ML estimates for known or invented materials (not first-principles results)

With ML-DFT-r2SCAN, we obtain for Hf3Pd4Ge2Si2 [Immm] a highest plasma frequency of 1.92 eV. With ML-DFT-r2SCAN, we obtain for HfNiSi2 [Cmcm] a highest plasma frequency of 3.44 eV. With ML-DFT-r2SCAN, we obtain for Nb2CrAg [Immm] a highest plasma frequency of 5.25 eV. Calculations on W12SiB35 [Cmm2] with ML-DFT-r2SCAN yield a highest plasma frequency of 3.80 eV. With ML-r2SCAN+rVV10, we obtain for PtIr3Se8 [C2/m] a highest plasma frequency of 4.20 eV. Calculations on GaZn14In [P4/mmm] with ML-DFT-r2SCAN yield a highest plasma frequency of 9.81 eV. With ML-DFT-r2SCAN, we obtain for Pr3Ga5 [Cmcm] a highest plasma frequency of 2.70 eV. With ML-DFT-r2SCAN, we obtain for Mn2Pd8Sb [P4/mmm] a highest plasma frequency of 4.60 eV. Calculations on Sr2IrPt3Ge4 [P-4m2] with ML-DFT-r2SCAN yield a highest plasma frequency of 4.99 eV. With ML-DFT-r2SCAN, we obtain for MoNi5Au6 [Immm] a highest plasma frequency of 3.48 eV. With ML-DFT-r2SCAN, we obtain for La2Y3Bi4 [P21/c] a highest plasma frequency of 1.60 eV. With ML-DFT-r2SCAN, we obtain for YPtZn3 [P2_1/m] a highest plasma frequency of 5.11 eV. With ML-DFT-r2SCAN, we obtain for Gd2Hf2AlNi21Ag3 [R3] a highest plasma frequency of 2.87 eV. Calculations on Ba7Ga2Sn2 [Cm] with ML-DFT-r2SCAN yield a highest plasma frequency of 1.23 eV. With ML-DFT-r2SCAN, we obtain for ZnCd14Co22B6Sb2 [Amm2] a highest plasma frequency of 2.91 eV. Calculations on VPt6Ga [P4/mmm] with ML-DFT-r2SCAN yield a highest plasma frequency of 3.84 eV. With ML-DFT-r2SCAN, we obtain for La10Sn3P3 [P-62m] a highest plasma frequency of 1.94 eV. Calculations on La3Sc2Se7 [P321] with ML-r2SCAN+rVV10 yield a highest plasma frequency of 2.39 eV. With ML-DFT-r2SCAN, we obtain for La2CuZn4Sb3 [P-4m2] a highest plasma frequency of 3.43 eV. With ML-DFT-r2SCAN, we obtain for DyIrRhS3 [P4/mmm] a highest plasma frequency of 3.87 eV. Calculations on CsRa4O5 [C2/m] with ML-DFT-r2SCAN yield a highest plasma frequency of 1.49 eV. With ML-DFT-r2SCAN, we obtain for Sr5NiAu [P2_1/m] a highest plasma frequency of 2.06 eV. Calculations on SnRhY5 [P4/mmm] with ML-DFT-r2SCAN yield a highest plasma frequency of 2.62 eV. Calculations on La9AlIr3Pd3 [R32] with ML-DFT-r2SCAN yield a highest plasma frequency of 1.88 eV.